Estimated by a model fitted to DFT

formula & system & functional & remark & transition level above valence band (0/-1) [eV] \\
\hline
polar orthorhombic HfO2 & Mo_Hf substitutional defect immediately neighbouring Br on the O sublattice & surrogate HSE06 & shallow levels aren't counted & 4.78 \\